Estimated by a model fitted to DFT

Task: estimate the surrogate HSE06 hybrid DFT result for the Ga_Sn–Ti_Sn complex in romarchite (SnO).
Answer: association energy for (Ga_Sn-Ti_Sn)′ from Ga_Sn′ + Ti_Sn× (energy released on pairing) -0.01 eV

Task: estimate the ML-HSE06 hybrid DFT result for the Ga_In–Sc_In complex in bixbyite In₂O₃.
Answer: association energy for Fermi level at the host's own trapped hole's level (energy released on pairing) 0.05 eV

Task: estimate the ML-estimated HSE06 hybrid DFT result for the Nᵢ–Zrᵢ complex in HfZrO₄ (#7) (an ordered alloy).
Answer: association energy for (Nᵢ-Zrᵢ)••• from Nᵢ′ + Zrᵢ•••• (energy released on pairing) 1.74 eV

Task: estimate the ML-estimated HSE06 hybrid DFT result for the Al_In–Hf_In complex in InGaZnO₄ (#10) (an ordered alloy).
Answer: association energy for (Al_In-Hf_In)• from Al_In× + Hf_In• (energy released on pairing) 0.09 eV